Surrogate-model predictions for real and hypothetical materials:

According to ML-DFT (r2SCAN), tetragonal GaZn2CuSe4 [I-42m] has a bulk modulus of 67 GPa.

At the ML-r2SCAN+rVV10 level, BaSe [Pm-3m] shows an estimated band-gap energy (incl. SOC) of 1.52 eV.

According to ML-DFT (r2SCAN), hexagonal Au4Pd22Cu6Sc3La8 [P6/mmm] has a ρ_0 × λ of 29.2 ×10⁻¹⁶ Ω m².

According to ML-r2SCAN+rVV10, Li2Mg2GeP3 [P1] has a mean acoustic wave velocity of 4.07 km s⁻¹.